Compound  Space group  System  Functional  Remark  Result
triclinic BaAl$_8$Zn$_7$Ga$_8$S$_{32}$  P$\bar{1}$  (010) surface  ML-r²SCAN  -  ionization potential 6.12 eV
strontium(111)–Hf-terminated strontium hafnate (101) interface  -  -  ML-r²SCAN+rVV10 with HSE06 band edges  -  Φ$_{Bn}$ 0.85 eV
stack with a mixed oxide of terbium (75%) and tungsten (25%) between amorphous SiO$_2$ and amorphous HfO$_2$  -  -  ML-r²SCAN  a learned potential made the glass; this method failed a lab check; the HfO2 is largely crystalline  V$_t$ shift -0.287 V
monoclinic Ca$_3$Cu$_2$Ni$_5$S$_6$O$_4$  P2$_1$  -  ML-r²SCAN+U  -  mean linear CTE at 300 K 11.0 ×10⁻⁶ K⁻¹
orthorhombic ordered Zn$_{0.75}$Cd$_{0.25}$B$_2$P$_2$S  Ama2  -  ML-GW (G0W0 from r²SCAN)  -  predicted bandgap 2.37 eV
monoclinic Cu$_2$HgSiTe$_3$S  Cm  missing S atom (VS), in the growth that favours it most  ML-r²SCAN+rVV10 with HSE06 band edges  further charges may be stable  defect formation enthalpy with the Fermi energy at midgap 1.18 eV
triclinic B$_6$H$_{12}$O$_8$·H$_2$O  P$\bar{1}$  -  ML-HSE06  -  predicted bandgap 7.40 eV
F-43m CdSe(100) on I41/amd TbVO4(100)  -  -  ML-r²SCAN+rVV10 with HSE06 band edges  4f levels left out  VBO (CdSe − TbVO$_4$) 3.18 eV
melt-quenched amorphous As–Sb–Se (26 at.% As, 32 at.% Sb and 42 at.% Se)  -  -  ML-r²SCAN+rVV10  a learned potential made the glass  ΔE$_f$ -0.07 eV per atom
melt-quenched amorphous Ge–Sb–Se (30 at.% Ge, 12 at.% Sb and 58 at.% Se)  -  -  ML-r²SCAN+D3  a learned potential made the glass  formation energy E$_f$ -0.17 eV per atom
rhombohedral KAlW$_2$O$_8$  R$\bar{3}$m  (0001) surface, from the bulk band edges  ML-HSE06  -  ionization potential 7.18 eV
amorphous Hf59Si25Ta16 oxide  -  -  ML-r²SCAN  a learned potential made the glass  total dielectric constant (electronic + ionic) 13.5
CeCl2F (110)  C2/c, no. 15  from the bulk band edges  ML-r²SCAN+U  -  ionization potential 6.12 eV
hexagonal NbWTa$_4$  P6$_3$mc  (10$\bar{1}$1) surface  ML-PBEsol  -  work function φ 4.03 eV
MgZnSeS  P3m1  Al on Zn's site  ML-HSE06  further charges may be stable  (+/0) CTL above the VBM 2.95 eV
orthorhombic KLiHf$_3$TiO$_9$  Ibam  -  ML-r²SCAN  -  hole effective mass m$_h$* 3.5 m_e